Approximate values: calculated results with some random noise added.

The valence band offset (AlSb relative to WS₂) obtained with approximate r²SCAN+rVV10 with HSE06 band edges for the F4̄3m AlSb (111)B/P6₃/mmc WS₂ (0001) heterojunction is about 0.40 eV.
Q: What is the approximate r²SCAN+rVV10 with HSE06 band edges valence band offset (CuGaSe₂ relative to MgTe₂) for the I4̄2d CuGaSe₂ (110)/Pa3̄ MgTe₂ (110) heterojunction? A: about 0.18 eV.
The approximate r²SCAN+rVV10 with HSE06 band edges prediction for the valence band offset (SrSi₆N₈ relative to TiO₂) of the Imm2 SrSi₆N₈ (100)/P4₂/mnm TiO₂ (100) heterojunction is 1.4 eV.
If approximate r²SCAN+rVV10 with HSE06 band edges is used for the P2₁3 RuSi (110)/F4̄3m GaN (110) heterojunction, the resulting valence band offset (RuSi relative to GaN) is 1.82 eV.
Q: What is the approximate r²SCAN+rVV10 with HSE06 band edges valence band offset (PtO₂ relative to Ba₂ZnAs₂) for Pnnm PtO2(100) on Ibam Ba2ZnAs2(010)? A: about -0.85 eV.
For the Ibam Ba₂ZnAs₂ (010)/P2/c ScNbO₄ (111̄) heterojunction, the valence band offset (Ba₂ZnAs₂ relative to ScNbO₄) expected from approximate r²SCAN+rVV10 with HSE06 band edges is about 4.03 eV.
Question: For the Fm3̄m Na₂Te (111)/R3̄ CaSnF₆ (011̄2) heterojunction, what is the valence band offset (Na₂Te relative to CaSnF₆) in approximate r²SCAN+rVV10 with HSE06 band edges? Answer: 6.1 eV.
As for the Pmn2₁ Ag₃PS₄ (010)/R3̄m CaCN₂ (112̄0) heterojunction, the valence band offset (Ag₃PS₄ relative to CaCN₂) with approximate r²SCAN+rVV10 with HSE06 band edges comes out at 0.70 eV.
In the case of the I4̄2d SiO₂ (001)/I4̄ ZnAl₂Se₄ (100) heterojunction, the valence band offset (SiO₂ relative to ZnAl₂Se₄) from approximate r²SCAN+rVV10 with HSE06 band edges is -1.97 eV.
As for the R3̄ CaSnF₆ (011̄2)/F4̄3m GaP (110) heterojunction, the valence band offset (CaSnF₆ relative to GaP) with approximate r²SCAN+rVV10 with HSE06 band edges comes out at about -5.80 eV.
